Approximate values from a learned model for known or invented materials.

With ML-r2SCAN with HSE06's shift, we obtain for a-(TiO2)0.85(SiO2)0.15 (remark: a learned potential made the glass; this method failed a lab check) an estimated Tauc gap of 4.10 eV.